Estimated by a model fitted to DFT

Q: What does ML-predicted r2SCAN+rVV10 give for Imm2 Cu2SnTe3(010) on R-3m Bi2Te2S(0001) (remark: this method failed a lab check: work of separation)?
A: The W_sep is 0.22 J m-2.

Task: estimate the ML-predicted r2SCAN+rVV10 result for Fm-3m ScSe(100) on Pbcn W2C(010).
Answer: W_sep 2.46 J m-2

Task: estimate the ML-predicted r2SCAN+rVV10 result for P6222 TaGe2(0001) on P-6m2 WC(11-20).
Answer: W_sep 3.96 J m-2

Task: estimate the ML-predicted r2SCAN+rVV10 result for DyH2(111) on KLaO2(0001) (remark: this method failed a lab check: work of separation).
Answer: W_sep 0.15 J m-2

Q: What does ML-predicted r2SCAN+rVV10 give for SrGa4(103) on ZrB2(11-20)?
A: The W_sep is 2.46 J m-2.

Task: estimate the ML-predicted r2SCAN+rVV10 result for V(110) on top of CaWO4(112) (remark: this method failed a lab check: a work of adhesion's change between two substrates).
Answer: W_sep 1.75 J m-2

Task: estimate the ML-predicted r2SCAN+rVV10 result for Mo3B2(201) on tetragonal GeO2(100) (remark: this method failed a lab check: work of separation).
Answer: W_sep 1.66 J m-2

Task: estimate the ML-predicted r2SCAN+rVV10 result for Sb(0001) on LuNbO4(22-1) (remark: this method failed a lab check: work of separation).
Answer: W_sep 0.42 J m-2

Task: estimate the ML-predicted r2SCAN+rVV10 result for Fd-3m LaRu2(110) on Fm-3m InTe(110).
Answer: W_sep 2.21 J m-2

Q: What does ML-predicted r2SCAN+rVV10 give for HfH2(101) on CaAl4O7(100) (remark: this method failed a lab check: work of separation)?
A: The W_sep is 0.94 J m-2.

Task: estimate the ML-predicted r2SCAN+rVV10 result for P63/mmc Zr(10-11) on I-42m Cu2CdSnTe4(001) (remark: this method failed a lab check: work of separation).
Answer: W_sep 2.51 J m-2

Task: estimate the ML-predicted r2SCAN+rVV10 result for TaMoN(001) on Tc(10-10).
Answer: W_sep 2.97 J m-2